Estimates, from a fitted model

For each compound: ML-estimated rigidity modulus [GPa]; ML-estimated T_m [K]; ML-estimated bulk modulus [GPa]
Ca<sub>2.99</sub>Mg<sub>0.01</sub>Rh<sub>1.96</sub>Al<sub>0.04</sub>Ti<sub>3</sub>O<sub>12</sub> = 83, 1900, 165
strontium cadmium selenide Sr<sub>2</sub>CdSe<sub>3</sub> = 22.9, 1500, 46.1
intermetallic Al<sub>2</sub>V = 82, 1700, 121
Ti<sub>6</sub>AlClC<sub>4</sub> = 116, 2500, 169
Zr<sub>3</sub>SiC<sub>2</sub> = 123, 2700, 174
Ge<sub>0.3</sub>Si<sub>0.7</sub>O<sub>2</sub> = 39.2, 1400, 42.9
Pd3C = 46.0, 1400, 177
Ag3CrS3 = 14.9, 1000, 46.6